The La_Ni + Ni_La antisite pair in lanthanum pentanickel (LaNi5) [#191] (charge: 0) was studied in ML-r2SCAN, where its energy to exchange two nearby atoms equals 4.4 eV.

The H_N + N_H antisite pair in C8H15NO2 [#2] (charge: 0) was studied in ML-r2SCAN, where its energy to exchange two nearby atoms equals 1.1 eV.